Surrogate-model predictions

Formula & Symmetry & Case & Functional & Remark & Result \\
\hline
h-BN & P63/mmc & Ti on B's site next to a vacancy of N & surrogate hybrid DFT (HSE06) & shallow levels aren't counted & (+1/0) level relative to the valence band maximum 2.18 eV \\
gallium(III) nitride & - & nitrogen divacancy & ML-estimated hybrid DFT (HSE06) & shallow levels aren't counted & (+1/0) level relative to the valence band maximum 2.48 eV \\
aluminium nitride & - & complex of Al-site Mn and Al-site Y & ML-predicted hybrid DFT (HSE06) & shallow levels aren't counted & (+1/0) level relative to the valence band maximum 1.33 eV \\
HfO2 & Pca21 & Lu on Hf's site next to Sc on Hf's site & ML-predicted hybrid DFT (HSE06) & shallow levels aren't counted & (+1/0) level relative to the valence band maximum 0.53 eV \\
monoclinic zirconium oxide & - & complex of Zr-site Mn and Zr-site Y & estimated hybrid DFT (HSE06) & shallow levels aren't counted & (+2/+1) level relative to the valence band maximum 0.26 eV \\
monoclinic gallia & - & complex of Ga-site Be and Ga-site Ta & ML-hybrid DFT (HSE06) & shallow levels aren't counted & (+2/+1) level relative to the valence band maximum 0.35 eV \\
zinc-blende SiGe & F-43m & Sb on Si's site next to interstitial H, an ordered alloy & ML-estimated hybrid DFT (HSE06) & shallow levels aren't counted & (+2/0) level relative to the valence band maximum 0.06 eV \\
zinc-blende GaAs & F-43m & Ag on Ga's site next to Be on Ga's site & ML-hybrid DFT (HSE06) & shallow levels aren't counted & (-2/-3) level relative to the valence band maximum 0.92 eV \\